Task: estimate the ML-r2SCAN+rVV10 with HSE06 band edges result for monolayer SnO on Os(10-10) (remark: this method failed a lab check).
Answer: electron barrier 1.95 eV

Task: estimate the ML-r2SCAN+rVV10 with HSE06 band edges result for the 1L-h-BN/Cu3Au(111) interface (remark: this method failed a lab check).
Answer: electron barrier 3.27 eV

Task: estimate the ML-r2SCAN+rVV10 with HSE06 band edges result for the 1L-h-BN/Sc(10-10) interface (remark: this method failed a lab check).
Answer: electron barrier 1.56 eV

Task: estimate the ML-r2SCAN+rVV10 with HSE06 band edges result for the 1L-Sb2Te3/Co(10-10) interface (remark: this method failed a lab check).
Answer: electron barrier -0.26 eV

Q: What does ML-r2SCAN+rVV10 with HSE06 band edges give for the 1L-GaTe/NbN(100) interface (remark: this method failed a lab check)?
A: The electron barrier is 0.28 eV.

Task: estimate the ML-r2SCAN+rVV10 with HSE06 band edges result for the 1L-α-In2Se3 (tetrahedral In down)/Cd(0001) interface (remark: this method failed a lab check).
Answer: electron barrier 0.08 eV

Task: estimate the ML-r2SCAN+rVV10 with HSE06 band edges result for the 1L-ZrNCl/Cu(110) interface (remark: this method failed a lab check).
Answer: electron barrier 0.05 eV

Task: estimate the ML-r2SCAN+rVV10 with HSE06 band edges result for monolayer MoSSe (Se side down) on Td-MoTe2 (remark: this method failed a lab check).
Answer: electron barrier 1.07 eV

Task: estimate the ML-r2SCAN+rVV10 with HSE06 band edges result for the 1L-HfS2/Rh(111) interface (remark: this method failed a lab check).
Answer: electron barrier 0.55 eV

Q: What does ML-r2SCAN+rVV10 with HSE06 band edges give for monolayer MoSi2N4 on RhTe2 (remark: this method failed a lab check)?
A: The electron barrier is 1.43 eV.

Q: What does ML-r2SCAN+rVV10 with HSE06 band edges give for the 1L-SnSe2/Sn(101) interface (remark: this method failed a lab check)?
A: The electron barrier is 0.05 eV.

Q: What does ML-r2SCAN+rVV10 with HSE06 band edges give for the 1L-MoSe2/PtTe interface (remark: this method failed a lab check)?
A: The electron barrier is 1.01 eV.